Surrogate-model predictions for known or invented materials (not simulated directly):

According to ML-r2SCAN meta-GGA, SrNb2O6 (strontium metaniobate) in Pbam has a hole effective mass of 2.58 m0.

At the ML-r2SCAN meta-GGA level, Sc2GeTe3Se in R3m shows a hole effective mass of 0.49 m0.

At the ML-r2SCAN+rVV10 level, RbSeH·H2O in Cmc21 shows a hole effective mass of 2.31 m0.

At the ML-r2SCAN meta-GGA level, Na5Li5Hf2Cd5Ge3O20 in Pc shows a hole effective mass of 4.8 m0.